Estimates from a network trained on simulations for known or invented materials (not first-principles results).

Calculations on monoclinic MgScNb2N5 (C2) with ML-hybrid DFT (HSE06) yield an estimated E_g of 1.67 eV.